Surrogate-model predictions

a dititanium nitride (110) (P4<sub>2</sub>/mnm)/lanthanum monotelluride (100) (Fm-3m) stack was studied in ML-predicted r2SCAN+rVV10, where its W<sub>sep</sub> equals 1.64 J m-2.
a LaPb<sub>3</sub>(111) (Pm-3m)/tungsten(111) (Im-3m) stack was studied in ML-predicted r2SCAN+rVV10, where its W<sub>sep</sub> equals 2.46 J m-2.
Within ML-predicted r2SCAN+rVV10, an iridium oxide (110) (P4<sub>2</sub>/mnm)/BaMoO<sub>3</sub>(100) (Pm-3m) stack is found to have a W<sub>sep</sub> of 2.72 J m-2.
Within ML-predicted r2SCAN+rVV10, a Nb<sub>3</sub>Al<sub>2</sub>C(100) (P4<sub>1</sub>32)/calcium oxide (100) (Fm-3m) stack (remark: this method failed a lab check: work of separation) is found to have a W<sub>sep</sub> of 1.41 J m-2.
Fm-3m Pt(111) on Pmmn TaNi3(001) was studied in ML-predicted r2SCAN+rVV10, where its W<sub>sep</sub> equals 4.76 J m-2.
Within ML-predicted r2SCAN+rVV10, an iron platinum (001) (P4/mmm)/copper disulfide (100) (Pa-3) stack is found to have a W<sub>sep</sub> of 2.89 J m-2.
Within ML-predicted r2SCAN+rVV10, the interface between CuPd(110) and dinickel silicide (100) (remark: this method has passed no lab check, and failed one on pairs that react) is found to have a W<sub>sep</sub> of 3.56 J m-2.
Within ML-predicted r2SCAN+rVV10, a cobalt(111) (Fm-3m)/ZrNi<sub>3</sub>(0001) (P6<sub>3</sub>/mmc) stack is found to have a W<sub>sep</sub> of 4.11 J m-2.
Zn(0001) on SiC(11−20) (4H structure) was studied in ML-predicted r2SCAN+rVV10 (remark: this method failed its lab check), where its W<sub>sep</sub> equals 1.71 J m-2.
Within ML-predicted r2SCAN+rVV10, P6/mmm LaCu2(10-11) on Fm-3m ThN(111) is found to have a W<sub>sep</sub> of 2.13 J m-2.
Within ML-predicted r2SCAN+rVV10, I41/amd Sn(101) on Imm2 SrSi6N8(110) (remark: this method failed a lab check: work of separation) is found to have a W<sub>sep</sub> of 1.57 J m-2.
Within ML-predicted r2SCAN+rVV10, a hafnium dihydride (112) (I4/mmm)/Ca<sub>3</sub>SnO(110) (Pm-3m) stack (remark: this method failed a lab check: work of separation) is found to have a W<sub>sep</sub> of 1.54 J m-2.